Estimates, from a fitted model

# ML-estimated thermal conductivity κ [W/(m K)]; ML-estimated Debye temperature [K]; ML-estimated bulk modulus [gigapascals]; ML-estimated highest Γ-point phonon frequency [cm-1]; ML-estimated formation enthalpy [eV/at.]
Nd0.02Yb0.98VO4 (I41/amd) | 4.33, 420, 142, 907, -3.14
Mg1 Sb1 | 2.90, 250, 42.1, 243, -0.37
Cd1 Er2 Te4 | 1.25, 160, 45.2, 169, -1.24
Ca1 K2 O4 Si1 | 1.95, 420, 61, 925, -2.84
Nd3 O12 Y5 | 4.26, 440, 145, 601, -3.86
Ca1.008Mg0.984Sc0.0018Mn0.0012Fe0.005C2O6 | 5.7, 580, 98, 1476, -2.39
ZnSnP₁.₅₃As₀.₄₇ | 3.84, 330, 68, 349, -0.29
As2 Be2 Zn1 | 7.2, 390, 76, 502, -0.28